{"compound": "Zr", "space_group": "P6/mmm", "system": "dilute Hf solute", "method": "ML-r2SCAN", "heat of solution from its element [eV]": 0.1}
{"compound": "sodium dysprosium selenide NaDySe2", "space_group": "R-3m", "method": "ML-r2SCAN", "electron effective mass [m_e]": 0.5}
{"compound": "BaF2(110) on an InGaSb2(001) [zincblende (100)] substrate", "method": "ML-r2SCAN+rVV10", "remark": "this method failed a lab check", "work of separation [J/m²]": 0.5}
{"compound": "Zn7Pt9 intermetallic", "space_group": "P4/mmm", "system": "V_Pt^{×}, Pt-rich", "method": "ML-r2SCAN", "formation energy [eV]": 1.0}
{"compound": "tin uranium oxide SnU3O10", "space_group": "P-1", "method": "ML-r2SCAN+U", "predicted band gap [eV]": 1.4}
{"compound": "CdAg2GeTeS3", "space_group": "Cm", "system": "(010) surface plane", "method": "an ML model of the study of adsorption in HSE06+D4 (starting from r2SCAN's structures)", "adsorption energy of CO by HSE06+D4 [eV]": -0.5}
{"compound": "amorphous As20Sb20Ga13Se28Te19", "method": "ML-r2SCAN+D3", "remark": "a learned potential made the glass", "formation energy [eV/atom]": -0.2}
{"compound": "lanthanum arsenate (LaAsO4)", "space_group": "I41/acd", "method": "ML-HSE06", "electronic permittivity": 3.2}
{"compound": "CrScSbO6", "space_group": "P42nm", "method": "ML-HSE06", "electronic permittivity": 5.1}
{"compound": "calcium palladium platinum oxide CaPd2PtO6", "space_group": "P-31m", "method": "ML-r2SCAN", "bulk modulus [GPa]": 126}
{"compound": "manganese cobalt silicide Mn2Co3Si", "space_group": "P-3m1", "system": "(01-11) surface plane", "method": "ML-r2SCAN", "surface energy [J/m2]": 2.6}
{"compound": "HfFeCu intermetallic", "space_group": "P4/nmm", "method": "ML-r2SCAN", "shear modulus [GPa]": 56}
{"compound": "amorphous Ta44Ti25Si24P7 oxide", "method": "ML-r2SCAN+rVV10", "remark": "a learned potential made the glass", "formation energy [eV/atom]": -3.0}
{"compound": "Al0.25Ga0.75N/In0.0625Al0.3125Ga0.625N on GaN(0001)", "method": "ML-HSE06 + SOC", "remark": "this method failed a lab check", "electron barrier from the first layer into the second [eV]": -0.1}
{"compound": "LaPt2 on In2AsP(110)", "method": "ML-r2SCAN with HSE06 band edges", "remark": "this method failed a lab check", "electron barrier [eV]": -0.1}
{"compound": "Sr3Ta on a ZrO2 substrate", "method": "ML-r2SCAN", "remark": "a learned potential made the glass; this method failed a lab check", "effective work function [eV]": 3.5}